# Machine-learning estimates for possibly hypothetical materials (not simulated directly)

HgMg7Te2Se4S2 (space group P-4m2, #115); ML-r²SCAN; conduction-band polaron binding energy: 27 meV
glassy 55.1ZnO-36.8SiO2-8.1B2O3 (mol%); ML-r²SCAN with HSE06's shift (remark: a learned potential made the glass; this method failed a lab check); RI at 633 nm: 1.68
Ga3AuLa4 (space group P4/mmm, #123); ML-r²SCAN; R at λ = 633 nm: 62 %
MgCeTe2 (space group P3m1, #156), Y(Ce) defect, at the allowed chemical potentials that minimize its formation energy; ML-r²SCAN+rVV10 with HSE06 band edges (remark: further charges may be stable); E_f(q = 0, E_F = E_VBM): 0.8 eV